Approximate values from a learned model for possibly hypothetical materials (not first-principles results)

ML-r²SCAN run on Cr3GaSi (space group Pm-3m) finished: wavelength of the reflectance dip = 555 nm
ML-r²SCAN run on Sc4Pt3Cu (space group P3m1) finished: wavelength of the reflectance dip = 438 nm
ML-r²SCAN run on TaSrGa4 (space group F-43m) finished: wavelength of the reflectance dip = 513 nm
ML-r²SCAN run on Cr2SeS (space group R-3m) finished: wavelength of the reflectance dip = 511 nm
ML-r²SCAN run on Cu2MgGa (space group Pmmn) finished: wavelength of the reflectance dip = 704 nm
ML-r²SCAN run on Hf4In4Cu3NiPd3Pt (space group F-43m) finished: wavelength of the reflectance dip = 475 nm
ML-r²SCAN run on Sr3SnIn3Ge2 (space group P-62m) finished: wavelength of the reflectance dip = 554 nm
ML-r²SCAN run on Sr2Ga2Au (space group Immm) finished: wavelength of the reflectance dip = 504 nm
ML-r²SCAN run on SrZn2 (space group P6/m) finished: wavelength of the reflectance dip = 622 nm
ML-r²SCAN run on AgZn5Ga2 (space group I4/mmm) finished: wavelength of the reflectance dip = 512 nm
ML-r²SCAN run on La2MgAs4Al3 (space group P3m1) finished: wavelength of the reflectance dip = 640 nm
ML-r²SCAN run on Fe2Ga5 (space group P63/mmc) finished: wavelength of the reflectance dip = 501 nm